Estimates from a network trained on simulations for materials that may not exist:

amorphous Hf14Zr9.9Si5.8Al4.4O65.9 by ML-r2SCAN+rVV10 (remark: a learned potential made the glass) → formation energy -3.51 eV/atom
SrMo2O2(Cr2O7)2 in P21/c by ML-r2SCAN+U and HSE06 → static permittivity 9.5
magnesium fluoride MgF2 in P42/mnm, sulfur dopant on a fluorine site, in the growth that favours it most by ML-r2SCAN with HSE06 band edges (remark: further charges may be stable) → formation energy with Fermi level in mid gap 3.31 eV
Cmc21 Rb2Se3(110) on Fm-3m GeTe(100) by ML-r2SCAN+rVV10 (remark: this method failed a lab check) → work of separation 0.33 J/m²
Y5Sn3 on top of GaN(0001) by ML-r2SCAN → interface energy 0.58 J/m²
Fm-3m Pd(111)/R-3m TlSbTe2(01-12) interface, coincidence cell 2 by ML-r2SCAN+rVV10 with HSE06 band edges (remark: this method failed a lab check) → electron barrier 0.15 eV
film of Fm-3m Al(100) on I41/a NbO2(101) by ML-r2SCAN+rVV10 (remark: this method failed a lab check) → work of separation 1.38 J/m²
GaSb covered by amorphous Ti0.6Be0.4O1.6 by ML-r2SCAN with hybrid band edges (remark: a learned potential made the glass; this method failed a lab check) → electron barrier 1.03 eV